interface between YAg and ZnO (0001) by ML-r²SCAN with HSE06 band edges (remark: this method failed a lab check) => n-type SBH -0.33 eV
a-Ge<sub>0.12</sub>Si<sub>0.18</sub>Te<sub>0.3</sub>Se<sub>0.06</sub>S<sub>0.34</sub> by an ML model of a learned potential => specific mass 3.36 g/cm³
Fe<sub>8</sub>O<sub>9</sub>(OH)<sub>6</sub> (C2/m, no. 12) by ML-r²SCAN+U (remark: without LO-TO splitting) => highest Γ-point phonon frequency 3430 1/cm
In<sub>0.125</sub>Ga<sub>0.875</sub>As/Al<sub>0.6875</sub>Ga<sub>0.3125</sub>As heterostructure on a (001) InAs substrate by ML-HSE06 + SOC (remark: this method failed a lab check) => ΔE<sub>c</sub> (Al<sub>0.6875</sub>Ga<sub>0.3125</sub>As relative to In<sub>0.125</sub>Ga<sub>0.875</sub>As) 0.67 eV